# A fitted model's guesses for real and hypothetical materials (not simulated directly)

ML-r2SCAN with HSE06's shift run on a-Si₀.₈₃Zr₀.₁₇O₁.₂₆N₀.₄₉ (remark: a learned potential made the glass; this method failed a lab check) finished: estimated Tauc-plot optical bandgap = 4.20 eV
ML-r2SCAN+rVV10 run on triclinic P₄H₄Ag₂O₄S (P1̄, #2) finished: estimated Eg = 2.80 eV
ML-r²SCAN run on V₅Si₃ on an AlN(0001) substrate finished: specific interface energy γi = 2.97 J m⁻²
ML-r2SCAN on a learned potential's paths run on tetragonal CaIrZn₃ (I4mm, #107), Znᵢ diffusion, path: the easiest finished: Em = 0.30 eV
ML-r2SCAN+rVV10 with HSE06 band edges run on L12 NbIr₃(110) contact to rhombohedral RbHoSe₂(101̄4) (remark: this method failed a lab check; 4f levels left out) finished: barrier height ΦBn = 0.88 eV
ML-HSE06 run on monoclinic ordered SnSi₃As(010) (P2₁/c, #14), from the bulk band edges finished: ionization potential = 4.77 eV
ML-r²SCAN run on a-Co₄₁P₂₄N₃₅ (at.%) (remark: a learned potential made the glass; the modulus is about 15% above a fully relaxed glass's) finished: E = 135 GPa
ML-r2SCAN+rVV10 run on LiGa3As2S2 (P-4m2) finished: me* = 0.154 m0
ML-r²SCAN run on orthorhombic CaCo₄Sb(110) (Cmmm, #65) finished: γ_surf = 1.20 J m⁻²
ML-r2SCAN+rVV10 with HSE06 band edges run on Pb(100)–1L MoSSe (S side down) interface (remark: this method failed a lab check) finished: barrier height ΦBn = 0.27 eV
ML-r²SCAN run on tetragonal ordered Mg₀.₅Zn₀.₅F₂ (I4̄m2, #119) finished: incompressibility = 94 GPa
an ML model of a dielectric-dependent hybrid+SOC run on KTa0.5Nb0.5O3/Ba0.5Sr0.5ZrO3 on BiInO3(001) (remark: this method failed a lab check) finished: barrier height for holes going from KTa₀.₅Nb₀.₅O₃ to Ba₀.₅Sr₀.₅ZrO₃ = 0.56 eV
ML-HSE06 run on a-Si₀.₉₇Sc₀.₀₃O₁.₃₇N₀.₄₁ (remark: a learned potential made the glass) finished: estimated electronic gap counting tail states = 4.61 eV
ML-r²SCAN run on hexagonal CsY₃S₄ (P6₃/mmc, #194) finished: incompressibility = 64 GPa
ML-r2SCAN+U run on tetragonal ScBi₁₇O₃₆ (I4̄m2, #119) finished: estimated Eg = 0.00 eV
ML-r2SCAN+rVV10 run on BaTm2Te4 (Pnma), at 300 K finished: isotopically pure κph = 1.87 W/mK
ML-r2SCAN+rVV10 run on HgMo2HS5 (C2/c), (10-1) surface finished: ionization potential = 5.50 eV
ML-r2SCAN+rVV10 run on orthorhombic PbZrO₃(001)/cubic YN(100) junction (remark: this method failed a lab check) finished: work of separation per unit area = 1.91 J m⁻²
ML-r²SCAN run on tetragonal Ca₃HfZnGa₃N₇ (P4/mbm, #127) (remark: without LO-TO splitting) finished: highest optical phonon frequency at Γ = 811 cm⁻¹
ML-r2SCAN with HSE06 band edges run on monoclinic ordered Ga₀.₁₂₅Al₀.₈₇₅N (Cm, #8), nitrogen self-interstitial (Nᵢ) (remark: further charges may be stable) finished: (0/−) level relative to the valence band maximum = 2.90 eV
ML-r²SCAN run on orthorhombic RbLi₃In₂O₅(130) (Cmcm, #63) finished: ionization potential = 4.26 eV
ML-r²SCAN run on a-Zr₄₂Se₅₀H₈ (at.%, density 2.984 g/cm³) (remark: a learned potential made the glass) finished: static dielectric constant ε0 = 19.8
ML-RPBE run on orthorhombic BaPt₂Ge(001) (Pmmn, #59) finished: RPBE adsorption energy of S = -1.51 eV
ML-r²SCAN run on orthorhombic Y₂CoAuGa₄ (Amm2, #38) finished: incompressibility = 99 GPa
ML-r²SCAN run on orthorhombic Hf₃Si₅ (Fdd2, #43) finished: shear modulus μ = 99 GPa
ML-r²SCAN run on tetragonal Sr₂Ag₂TeSF₂ (P4mm, #99) finished: optical dielectric constant = 5.28
ML-r2SCAN+rVV10 with HSE06 band edges run on cubic K₂Pt(111) on tetragonal LuPO₄(110) finished: barrier height for holes going from K₂Pt to LuPO₄ = 4.73 eV
ML-r2SCAN+rVV10 run on Ag(111) coating on Ti-terminated Ti₅Si₃(0001) (remark: this method failed a lab check) finished: interface separation energy = 2.32 J m⁻²
ML-HSE06+SOC run on Al₀.₃₁₂₅Ga₀.₆₈₇₅As₀.₈₁₂₅P₀.₁₈₇₅/Zn₀.₈₁₂₅Mg₀.₁₈₇₅Se heterojunction (substrate: GaP(001)) (remark: this method failed a lab check) finished: barrier height for holes going from Al₀.₃₁₂₅Ga₀.₆₈₇₅As₀.₈₁₂₅P₀.₁₈₇₅ to Zn₀.₈₁₂₅Mg₀.₁₈₇₅Se = 0.86 eV
ML-r²SCAN run on hexagonal TiCuAl (P6₃/mmc, #194), neutral titanium vacancy (V_Ti), Ti-rich finished: E_f = 2.14 eV
ML-r²SCAN run on LaPb3 on Ga2AsSb(001) finished: specific interface energy γi = -0.05 J m⁻²
ML-r2SCAN+rVV10 run on orthorhombic Ba₂BiAlS₅ (Cmc2₁, #36) finished: estimated Eg = 2.26 eV